Predictions of a model fitted to DFT for materials that may not exist (not calculations):

Task: estimate the ML-GGA-PBEsol result for tetragonal BiNi2Y5 in I4/mcm.
Answer: shear modulus 19.9 GPa

Task: estimate the ML-r2SCAN+rVV10 result for amorphous Si-Zr-O (cation ratio Si:Zr = 71:29) (remark: a learned potential made the glass).
Answer: formation energy per atom -3.13 eV/atom

Task: estimate the ML-HSE06 + spin-orbit coupling result for the Al0.8125Ga0.1875As0.9375P0.0625–Al0.75In0.25As heterointerface grown on InP(001) (remark: this method failed a lab check).
Answer: CBO (In0.25Al0.75As − Al0.8125Ga0.1875As0.9375P0.0625) 0.16 eV

Task: estimate the ML-r2SCAN+rVV10 result for 1L-BiOCl supported on ZrSiSe.
Answer: W_ad (unrelaxed) 0.22 J/m^2